Neural-network predictions for known or invented materials (not simulated directly)

Crystal; Theory; Remark; Interfacial cleavage energy [J/m²]
Pb(111) in contact with TaN-ended Ta2N(10−11); ML-r2SCAN+rVV10; this method failed a lab check; 1.36
Ir(001) in contact with Mo2C(101); ML-r2SCAN+rVV10; this method failed a lab check; 5.03